Output of a DFT surrogate for possibly hypothetical materials (not first-principles results).

Q: What does ML-r²SCAN give for a (10-13)-oriented Na2 O2 surface [P63/mmc, No. 194] (from the bulk band edges)?
A: The ionization potential (IP) is 2.84 eV.

Q: What does ML-r²SCAN give for Co9 In1 La3 Rh2 Tl2 [Pmn21, No. 31]?
A: The incompressibility is 99 GPa.

Q: What does ML-r2SCAN+rVV10 give for amorphous (TiO2)0.52(WO3)0.26(HfO2)0.22 (remark: a learned potential made the glass)?
A: The formation energy per atom is -3.04 eV atom⁻¹.

Task: estimate the ML-r²SCAN result for Ge3 S2 Se1 Y6 [C2/m, No. 12].
Answer: room-temperature resistivity 36.4 uOhm cm

Task: estimate the ML-r²SCAN result for the (101) surface of W2Ge [I4/mcm].
Answer: workfunction 4.45 eV

Task: estimate the ML-HSE06 result for a (11-20)-oriented Mn5 S1 Te4 surface [R3m, No. 160] (from the bulk band edges).
Answer: ionization potential (IP) 5.80 eV

Task: estimate the ML-HSE06 result for Ba2 Co2 O5 [Pnma, No. 62].
Answer: high-frequency dielectric constant 4.38

Task: estimate the ML-r2SCAN+rVV10 result for bilayer Nb2PtSe6 (remark: this method failed a lab check).
Answer: work of adhesion 0.354 J/m2

Task: estimate the ML-r2SCAN with HSE06 band edges result for MoSi2 on O-terminated diamond(110) (remark: this method failed a lab check).
Answer: n-type Schottky barrier height 3.09 eV

Q: What does ML-r2SCAN with hybrid band edges give for a film of amorphous HfO2 on monolayer WS2 (remark: a learned potential made the glass; this method failed a lab check)?
A: The conduction-band offset ΔE_c (insulator relative to the semiconductor) is 1.92 eV.

Q: What does ML-r²SCAN give for a (001)-oriented As1 O4 Y1 surface [I41/a, No. 88] (from the bulk band edges)?
A: The ionization potential (IP) is 7.87 eV.

Q: What does ML-r²SCAN give for the (103) surface of YSiPd [P4mm]?
A: The γ_surf is 1.35 J/m2.

Task: estimate the ML-r2SCAN+U result for a neutral H vacancy in Ga(OH)3 [R-3] (H-rich).
Answer: defect formation enthalpy ΔH_f 3.06 eV

Task: estimate the ML-r2SCAN+rVV10 result for Sb5Te7 [C2/m].
Answer: incompressibility 31.5 GPa

Q: What does ML-r2SCAN, quasi-harmonic to first order give for F6 Fe1 K1 Mg1 Tl1 [F-43m, No. 216]?
A: The α_V/3 at 300 K (r2SCAN) is 26.2 ppm/°C.

Task: estimate the ML-r²SCAN result for Nb-doped Mo at 900 K.
Answer: free energy change per solute atom on segregation from the bulk to grain boundaries -0.11 eV

Q: What does ML-r²SCAN give for Au4 Ti2 Zn3 [C2/m, No. 12]?
A: The incompressibility is 141 GPa.

Task: estimate the ML-r²SCAN result for an YTa/amorphous HfSiO4 gate stack (remark: a learned potential made the glass; this method failed a lab check).
Answer: eWF 3.71 eV

Q: What does ML-r²SCAN give for Ga11 Mn4 Sc1 V6 [P-3m1, No. 164]?
A: The direction-averaged coefficient of linear thermal expansion (CLTE) at 300 K is 13.9 ppm/°C.

Task: estimate the ML-DD-RSH-CAM result for the Mg_In defect in Ba3 In2 O6 [I4/mmm, No. 139] (remark: further charges may be stable).
Answer: E(0/+) - E_VBM 0.88 eV

Task: estimate the ML-r²SCAN result for amorphous (ZrO2)0.77(BaO)0.23 (remark: a learned potential made the glass).
Answer: ε(0) 20.2

Q: What does an ML model of a learned potential give for amorphous (Sc2O3)0.353(SiO2)0.561(Y2O3)0.086?
A: The mass density ρ_m is 3.42 g/cm³.

Q: What does ML-r2SCAN+rVV10 give for amorphous (Ga2O3)0.352(MgO)0.345(SnO2)0.276(In2O3)0.028 (remark: a learned potential made the glass)?
A: The tensile modulus is 123 GPa.

Task: estimate the ML-r2SCAN+D4 result for CdH2 [P-3m1].
Answer: shear modulus of elasticity 11.7 GPa